ML-r2SCAN+rVV10 predicts that a Hf(0001) coating on zinc blende-type BN(110) (remark: this method failed a lab check) has a work of adhesion (at most twice the metal's surface energy) of 3.1 J/m².

ML-r2SCAN gives BaMgTe2O8 (space group P-3m1) an electron mass (along c) of 0.7 m_e.

ML-r2SCAN predicts that orthorhombic Na6Sn2Mo3PdRh3 (space group Cmce) has a Young's modulus of 60 GPa.

ML-r2SCAN predicts that hexagonal AlTaO4 (space group P63) (at 300 kelvin) has a heat capacity weighted anharmonic linewidth percent of frequency of 1.7.